Estimates, from a fitted model

A: Y₄H₂Se₄SnO₅ has an ML-estimated fundamental gap of 2.1 electronvolts.

The ML-estimated band gap of Ga₁.₂Fe₀.₈O₃ is usually quoted as 2.53 eV.

So the ML-estimated band gap of K₂SrSnS₄ is 2.96 electronvolts.

At room temperature the ML-estimated band-gap energy of In₂S₂Se is approximately 1.88 eV.